amorphous Si19Ge6Se60S15 | ML-r2SCAN+D3 (remark: a learned potential made the glass) | energy of formation: -0.3 eV atom⁻¹
amorphous Si53La36Ti11 oxynitride with 40% N | ML-r2SCAN (remark: a learned potential made the glass) | energy of formation: -2.5 eV atom⁻¹
amorphous Si70Al15Sr15 oxide | ML-r2SCAN (remark: a learned potential made the glass) | energy of formation: -3.0 eV atom⁻¹
amorphous Al0.51Si0.49O0.909N0.557 | ML-r2SCAN (remark: a learned potential made the glass) | energy of formation: -2.2 eV atom⁻¹
amorphous Sr49Si37Y14 oxide | ML-r2SCAN (remark: a learned potential made the glass) | energy of formation: -3.3 eV atom⁻¹
SiTaScLaON glass (12.6 at.% Si, 11.2 at.% Ta, 9 at.% Sc, 3.2 at.% La, 49.3 at.% O and 14.7 at.% N) | ML-r2SCAN (remark: a learned potential made the glass) | energy of formation: -2.7 eV atom⁻¹
amorphous 26Sc2O3–47.3SiO2–13.7La2O3–13Ta2O5 (mol%) | ML-r2SCAN (remark: a learned potential made the glass) | energy of formation: -3.3 eV atom⁻¹
amorphous Si89Se11 oxide | ML-r2SCAN (remark: a learned potential made the glass) | energy of formation: -2.8 eV atom⁻¹
amorphous Si73Mg16Y11 oxynitride with 23% N | ML-r2SCAN (remark: a learned potential made the glass) | energy of formation: -2.5 eV atom⁻¹
amorphous Si0.74Ta0.19Al0.07O1.71N0.233 | ML-r2SCAN (remark: a learned potential made the glass) | energy of formation: -2.6 eV atom⁻¹
amorphous 64MgO–28SiO2–8SrO (mol%) | ML-r2SCAN (remark: a learned potential made the glass) | energy of formation: -3.0 eV atom⁻¹
amorphous 95.3SiO2–4.7Ga2O3 (mol%) | ML-r2SCAN (remark: a learned potential made the glass) | energy of formation: -2.9 eV atom⁻¹
amorphous As20S75Ge5 | ML-r2SCAN+D3 (remark: a learned potential made the glass) | energy of formation: 0.0 eV atom⁻¹
amorphous Y0.54Mg0.46O0.675N0.397 | ML-r2SCAN (remark: a learned potential made the glass) | energy of formation: -2.3 eV atom⁻¹
amorphous Ge oxynitride with 37% N | ML-r2SCAN (remark: a learned potential made the glass) | energy of formation: -1.5 eV atom⁻¹
amorphous 56.5SiO2–17.6Al2O3–25.9SrO (mol%) | ML-r2SCAN (remark: a learned potential made the glass) | energy of formation: -3.1 eV atom⁻¹